CuNiSr₃ in Cmcm, No. 63 by ML-r2SCAN => reflectance at 633 nm 56.2 %
Fe₂ZrCa in P4/mmm, No. 123 by ML-r2SCAN => reflectance at 633 nm 52.6 %
Al₃Os₂Co in P4/mmm, No. 123 by ML-r2SCAN => reflectance at 633 nm 47.2 %
SrZnAg2 in I4/mmm by ML-r²SCAN+rVV10 => reflectance at 633 nm 71.6 %
Rh₂PtPd₂GaBa₃ in Pm, No. 6 by ML-r2SCAN => reflectance at 633 nm 47.0 %
Ca8Pd2Sb in C2/m by ML-r2SCAN => reflectance at 633 nm 54.6 %
SnIrAl in P2₁/m, No. 11 by ML-r2SCAN => reflectance at 633 nm 50.7 %
CrIrRhTi in Amm2, No. 38 by ML-r2SCAN => reflectance at 633 nm 59.1 %
Au₄Ru₃V₉ in P4mm, No. 99 by ML-r2SCAN => reflectance at 633 nm 61.2 %
Pt₄ZnAg₄ in I4/mmm, No. 139 by ML-r2SCAN => reflectance at 633 nm 62.7 %
Ti₄Ga₃Si₁₃Ru₃ in Cm, No. 8 by ML-r2SCAN => reflectance at 633 nm 52.5 %
InAu₂Ho₂ in P4/mbm, No. 127 by ML-r2SCAN => reflectance at 633 nm 59.7 %
PdAg₇ in Fm3̄m, No. 225 by ML-r2SCAN => reflectance at 633 nm 81.9 %
AlZn₁₁Sc in Imm2, No. 44 by ML-r2SCAN => reflectance at 633 nm 64.4 %
Zn₂Ir₂Si in Cmcm, No. 63 by ML-r2SCAN => reflectance at 633 nm 48.9 %
Bi₇Sm₄Rb₄Sb in C2/c, No. 15 by ML-r²SCAN+rVV10 => reflectance at 633 nm 37.4 %
Al₂Pt₂LiSr in P3̄m1, No. 164 by ML-r2SCAN => reflectance at 633 nm 68.2 %
Cu₂ThC₂ in I4/mmm, No. 139 by ML-r2SCAN => reflectance at 633 nm 47.9 %
Y₇AsP₅ in Cmcm, No. 63 by ML-r2SCAN => reflectance at 633 nm 30.8 %
ZnY₄Si in P4/mcc, No. 124 by ML-r2SCAN => reflectance at 633 nm 52.8 %
Rh₅Ni₄Ca in P4/mmm, No. 123 by ML-r2SCAN => reflectance at 633 nm 69.3 %
Nb2CoNi4Ag4 in Cmmm by ML-r2SCAN => reflectance at 633 nm 61.9 %
TcCuFeGa₂V in Pmm2, No. 25 by ML-r2SCAN => reflectance at 633 nm 55.7 %
Cu₃AlCa₄ in Pmm2, No. 25 by ML-r2SCAN => reflectance at 633 nm 68.8 %